tetragonal Zr8Ta7O28(AsO4) (I-4) was studied in ML-PBE0, where its energy of formation equals -3.21 eV per atom.
Within ML-r2SCAN with HSE06's shift, Sn0.47W0.31Ge0.22Ox glass (remark: a learned potential made the glass; this method failed a lab check) is found to have an estimated Tauc gap of 3.81 eV.
The (10-1) face of monoclinic Ba6Sr3Mg (P21/m) was studied in ML-r²SCAN, where its surface energy equals 0.33 J/m².
monolayer Bi2Se3 on Cu(110) was studied in ML-r2SCAN+rVV10, where its unrelaxed work of separation equals 1.64 J/m².
Te0.55Ge0.27Ti0.1Al0.08Ox glass was studied in ML-r2SCAN with HSE06's shift (remark: a learned potential made the glass; this method failed a lab check), where its estimated Tauc gap equals 3.80 eV.
Within an ML model of the study of adsorption in HSE06+D4 (starting from r2SCAN's structures), the (131) surface of TlLa6S4 (C2/m) is found to have an adsorption energy of F by HSE06+D4 of -2.90 eV.
Within ML-r2SCAN+rVV10, the (11-20) face of rhombohedral Cd2TeS (R3m) (from the bulk band edges) is found to have an ionization potential of 5.35 eV.
rhombohedral Y2Lu3In3Ga2O15 (R-3) was studied in ML-r2SCAN+U, where its estimated band gap equals 2.99 eV.
lead (001) on orthorhombic perovskite-type lanthanum scandate (001) was studied in ML-r2SCAN+rVV10 with HSE06 band edges, where its electron barrier equals 2.51 eV.
Within ML-r²SCAN, orthorhombic Y3Pd2Ga9 (Immm) is found to have a shear modulus of 57 GPa.
Within ML-HSE, tetragonal SrCd11Zn4S16 (I-42m) is found to have an estimated band gap of 2.35 eV.
a bilayer of Pd2SbTe2 was studied in ML-r2SCAN+rVV10 (remark: this method failed a lab check), where its work of separation equals 0.591 J/m².
the interface of In0.125Al0.1875Ga0.6875As0.5625P0.4375 with Si0.0625Ge0.9375 (substrate: GaAs(001)) was studied in ML-HSE06 + spin-orbit coupling (remark: this method failed a lab check), where its hole barrier from the first layer into the second equals -0.80 eV.
Within ML-r2SCAN with HSE06's shift, As0.35Al0.31Zr0.25Se0.09 glass (remark: a learned potential made the glass; this method failed a lab check) is found to have an estimated Tauc gap of 2.20 eV.
Within ML-r2SCAN with HSE06 band edges, substitutional Sb on the O site in tetragonal SrAu2O4 (I41/a) (remark: further charges may be stable) is found to have a transition level above valence band (0/-1) of 2.39 eV.
Within ML-GGA-PBEsol, the (103) face of tetragonal Hf10Zr4SnN4 (P4/mmm) is found to have a work function of 3.62 eV.
A dilute Sc impurity in rhodium (Rh) was studied in ML-r²SCAN, where its heat of solution from its element equals -2.36 eV.
the titanium carbide (100)/gallium germanium telluride (0001) interface was studied in ML-r2SCAN+rVV10 with HSE06 band edges (remark: this method failed a lab check), where its electron barrier equals 0.49 eV.
Within ML-r2SCAN+rVV10 with HSE06 band edges, the SrTl (110)/magnesium antimonate (001) interface (remark: this method failed a lab check) is found to have an electron barrier of 0.19 eV.
aluminum nitride (0001) with a V3Pt overlayer was studied in ML-r²SCAN, where its interface energy equals 2.45 J/m².
Within ML-r²SCAN, monoclinic HgIn6GeAs2Se9 (P21/c) is found to have an electronic permittivity of 7.85.
The (111) face of cubic TmBe (Pm-3m) was studied in ML-r²SCAN, where its work function equals 3.02 eV.
Within an ML model of the study of a defect (r2SCAN, against HSE06's band edges), the H interstitial in triclinic Sr3Ga4O9 (P-1) (remark: further charges may be stable) is found to have a defect's formation energy in mid-gap, under the growth that favours it of 0.14 eV.
Within ML-r2SCAN+U, tetragonal CsMnF4 (P4/n) (at T = 300 K) is found to have an isotopically pure lattice thermal conductivity of 1.00 W/(m K).
DyRh6Pd4 (P-6m2) was studied in ML-r²SCAN, where its energy of formation equals -0.18 eV per atom.
monoclinic Ta2V4Ga3C3 (C2/c) was studied in ML-r²SCAN, where its estimated band gap equals 0.00 eV.
Within ML-r²SCAN, tetragonal Ca5Sn3O (I4/mcm) is found to have a bulk modulus of 42.3 GPa.
a largely disordered VPb/a-Al2O3 stack was studied in ML-r²SCAN (remark: a learned potential made the glass; this method failed a lab check), where its effective work function equals 4.05 eV.
tetragonal Nb3BAs3P3O24 (P-4) was studied in ML-r2SCAN+U and HSE06, where its electronic permittivity equals 3.14.
Within ML-r2SCAN+rVV10, dicalcium nitride/tin diselenide monolayer is found to have a unrelaxed work of separation of 2.68 J/m².
Within ML-r2SCAN+D3, S0.9Si0.05Ga0.05 glass (remark: a learned potential made the glass) is found to have a formation energy of -0.12 eV/atom.
Within ML-r²SCAN, tetragonal Mg3Hf3Ni15Si7 (P4mm) is found to have an estimated band gap of 0.00 eV.